compound & space group & functional & hole effective mass including the polaron correction [m₀] \\
\hline
RaHf6ON8 & Imm2 & ML-DFT-r2SCAN & 1.83 \\
Cu1 Ga2 N5 Si2 & Cc & ML-DFT-r2SCAN & 3.8 \\
Br1 La1 Se1 & Pnma & ML-r²SCAN+rVV10 and r²SCAN & 1.25 \\
potassium monophosphide (KP) & P2_1/c & ML-DFT-r2SCAN & 2.83 \\